HfTi5MnN6 (I4/m), neutral N vacancy, N-rich / ML-DFT-r2SCAN / E_f 2.7 eV
trigonal Fe₂YF₉ (P3̄m1) / ML-r²SCAN+U (remark: without LO-TO splitting) / ω_max(Γ) 646 1/cm
RuAl(110)/wolframite-structured InTaO₄(010) / ML-r²SCAN+rVV10 with HSE06 band edges / E_c − E_F at the interface 1.6 eV
Pd alloyed with Bi (T = 550 K) / ML-DFT-r2SCAN / segregation free energy at grain boundaries (ΔF_seg) -0.4 eV
monoclinic BaMg₂Ga₂N₄ (Cm) / ML-DFT-r2SCAN / κ_L (avg., isotopically pure, 300 K, r2SCAN-BTE) 10 W/m·K
TiO₂(112) (I4₁/amd)/KBrO₃(112̄0) heterostructure / ML-r²SCAN+rVV10 with HSE06 band edges / E_v(TiO₂) - E_v(KBrO₃) 0.3 eV
Zn0.375Cd0.625Se/Cd0.6875Mg0.3125Te on In0.625Al0.375As(001) / ML-HSE06 + spin-orbit coupling (remark: this method failed a lab check) / E_c(Cd₀.₆₈₇₅Mg₀.₃₁₂₅Te) - E_c(Zn₀.₃₇₅Cd₀.₆₂₅Se) 0.8 eV
cubic K₂MoO₄ (Fd3̄m) / ML-r²SCAN+U+rVV10 / predicted band gap 5.0 eV